Approximate values from a learned model for possibly hypothetical materials.

Q: What does ML-r2SCAN give for a (010)-oriented cadmium sulfide surface (Pnnm, orthorhombic)?
A: The ionisation energy is 6.3 eV.

Q: What does ML-r2SCAN give for Al1 Nb1 Re4 V2 (Pmmm, orthorhombic)?
A: The compression modulus is 280 GPa.

Q: What does ML-GW (G0W0 from r2SCAN) give for Cd3 In1 La2 O9 Y1 (R3m, rhombohedral)?
A: The predicted electronic band gap is 3.1 eV.

Task: estimate the ML-r2SCAN+rVV10 with HSE06 band edges result for orthorhombic Sr2PdO3(001) covered by cubic platinum(111) (remark: this method failed a lab check).
Answer: electron barrier height 0.9 eV

Q: What does ML-r2SCAN give for melt-quenched amorphous (La2O3)0.52(Al2O3)0.28(Ta2O5)0.2 (remark: a learned potential made the glass)?
A: The static dielectric constant is 20.

Task: estimate the ML-r2SCAN result for Li7 Mg1 Mn1 N8 V2 (P1, triclinic).
Answer: isotropic average of the lattice thermal conductivity tensor at 300 K without isotopic disorder (phonon Boltzmann equation, r2SCAN meta-GGA) 8 W/mK

Q: What does ML-HSE06+SOC give for InAs0.625P0.375/In0.125Al0.625Ga0.25As0.625Sb0.375 on InP(001) (remark: this method failed a lab check)?
A: The ΔEc (In0.125Al0.625Ga0.25As0.625Sb0.375 relative to InAs0.625P0.375) is 0.9 eV.

Task: estimate the ML-r2SCAN+U and HSE06 result for Fe1 O8 Sb1 Sr4 (Cmmm, orthorhombic).
Answer: static εr 20

Q: What does ML-r2SCAN with HSE06 band edges give for a Pm atom occupying an Au lattice site in Au1 Hf1 O5 Tl1 (P3c1, trigonal) (in the growth that favours it most) (remark: further charges may be stable)?
A: The defect formation energy with EF halfway between the VBM and CBM is 1.8 eV.

Task: estimate the ML-r2SCAN result for Bi1 K2 Pu1 S6 (Fm-3m, cubic).
Answer: predicted electronic band gap 0.5 eV

Q: What does ML-r2SCAN+rVV10 give for Fm-3m Pt(110) on Pm-3m RuAl(100) (remark: this method failed a lab check)?
A: The work of separation per unit area is 5.7 J/m^2.

Q: What does ML-r2SCAN+rVV10 give for hexagonal Zr5Al3C(10-10) on cubic copper tantalum selenide (100) (remark: this method failed a lab check)?
A: The work of separation per unit area is 1.5 J/m^2.

Q: What does ML-r2SCAN+rVV10 give for a (101)-oriented B2 Be1 Se4 surface (I-4, tetragonal)?
A: The γ_surf is 0.7 J/m^2.

Q: What does an ML model of the study of adsorption in HSE06+D4 (starting from r2SCAN's structures) give for a (201)-oriented In1 Rh2 Tb2 surface (P4/mbm, tetragonal)?
A: The H2O adsorption energy (HSE06+D4) is -0.9 eV.

Q: What does ML-HSE06 give for a (100)-oriented Ce1 Ni1 O6 Te1 surface (P4_2nm, tetragonal) (from the bulk band edges)?
A: The ionisation energy is 8.6 eV.

Task: estimate the ML-RPBE result for a (101)-oriented Ge1 Lu1 Ni1 surface (Pnma, orthorhombic).
Answer: ΔE_H (RPBE) -0.7 eV

Task: estimate the ML-r2SCAN+rVV10 result for a film of tungsten(110) on rock salt-type niobium nitride (110) (remark: this method failed a lab check).
Answer: interface separation energy 4.4 J/m^2

Task: estimate the ML-HSE06+SOC result for the In0.375Ga0.625P/In0.0625Al0.9375As heterojunction, strained to AlAs (001) (remark: this method failed a lab check).
Answer: ΔEv (In0.375Ga0.625P relative to In0.0625Al0.9375As) 0.1 eV

Q: What does ML-HSE06+SOC give for the In0.0625Ga0.9375As0.8125Sb0.1875/In0.3125Al0.6875As heterojunction, strained to GaAs (001) (remark: this method failed a lab check)?
A: The ΔEc (In0.3125Al0.6875As relative to In0.0625Ga0.9375As0.8125Sb0.1875) is 0.3 eV.

Q: What does ML-r2SCAN give for O5 Pt1 Sc2 (Cmc2_1, orthorhombic)?
A: The conduction-band effective mass is 1.5 mₑ.

Q: What does ML-HSE06+SOC give for the Si0.15625Ge0.84375/Si0.375Ge0.625 heterojunction, strained to Ge (110) (remark: this method failed a lab check)?
A: The ΔEc (Si0.375Ge0.625 relative to Si0.15625Ge0.84375) is -0.1 eV.

Task: estimate the ML-r2SCAN result for a (001)-oriented Ca1 Cu1 Pb1 surface (P4/nmm, tetragonal).
Answer: workfunction 2.8 eV

Task: estimate the ML-r2SCAN+rVV10 with HSE06 band edges result for monolayer PtTe2 on VSe2 (remark: this method failed a lab check).
Answer: electron barrier height 0.8 eV

Task: estimate the ML-r2SCAN+rVV10 result for KPaCl6 (C2/m).
Answer: mh* 3.0 mₑ